Compound & Symmetry & Case & Method & Remark & Result \\
\hline
HgZnSe2 & Pna21 & Al on Zn's site, in the growth that favours it most & ML-r2SCAN+rVV10 with HSE06 band edges & further charges may be stable & formation energy (E$_{F}$ = E$_{g}$/2) -0.3 eV \\
FeGa3 & P42/mnm & Mg on Ga's site, in the growth that favours it most & ML-r2SCAN with HSE06 band edges & further charges may be stable & formation energy (E$_{F}$ = E$_{g}$/2) 0.7 eV \\
AlGaBeO$_{4}$ & Pnma & point defect F$_\text{i}$ & an ML model of the study of a defect (r2SCAN, against HSE06's band edges, with one trapped carrier's self-interaction removed) & further charges may be stable & energy of formation of the defect with the Fermi energy at the gap centre, in the growth limit that favours it 4.3 eV \\
MgK$_{2}$GeS$_{4}$ & Fddd & point defect H$_\text{i}$ & an ML model of the study of a defect (r2SCAN+rVV10, against HSE06's band edges) & further charges may be stable & energy of formation of the defect with the Fermi energy at the gap centre, in the growth limit that favours it 1.6 eV \\